Surrogate-model predictions for known or invented materials (not calculations)

ML-r²SCAN and r²SCAN+rVV10 gives rhombohedral potassium hexachlorocadmate (K4CdCl6) (space group No. 167) a static dielectric constant κ of 5.95.
ML-r²SCAN+rVV10 predicts that CoFeS2 (space group Aem2) has a static dielectric constant κ of 12.5.
ML-r²SCAN gives monoclinic Mg2Si2AsN3 (space group No. 5) a static dielectric constant κ of 9.4.
ML-r²SCAN and r²SCAN+rVV10 gives NiB12S11O54 (space group P1) a static dielectric constant κ of 5.97.